formula  space group  theory  result
InZnTi₄C₂  Amm2  ML-r²SCAN  unscreened plasma frequency 3.21 eV
V₉Cu₁₅O₃₂  C2/m  ML-r²SCAN  unscreened plasma frequency 0.43 eV
Bi₂Ni₁₅Cu₁₀Zr₃  P6₃mc  ML-r²SCAN  unscreened plasma frequency 2.22 eV
ZnAgY₆  I4/mmm  ML-r²SCAN  unscreened plasma frequency 2.13 eV
Sn₃Ga₂AlHf₁₂  P4/mcc  ML-r²SCAN  unscreened plasma frequency 2.59 eV
Sr2Ca6IrSi  Fm-3m  ML-r²SCAN  unscreened plasma frequency 2.66 eV
Ag5AlP  P4/mmm  ML-r²SCAN  ħω_p (r²SCAN) 6.02 eV
Mn10V5Ga2GeRh18  P63mc  ML-r²SCAN  unscreened plasma frequency 2.18 eV
Sn₈Ca₃Sr₃Ba₄B₄  P1  ML-r²SCAN  unscreened plasma frequency 1.07 eV
Al₂Ni₃Mn  P3̄m1  ML-r²SCAN  unscreened plasma frequency 5.30 eV
Ce2YNp2AsO2  Pmm2  ML-r2SCAN+rVV10  unscreened plasma frequency 1.86 eV
Mg6Zn19Ga3Rh8  Immm  ML-r²SCAN  unscreened plasma frequency 3.67 eV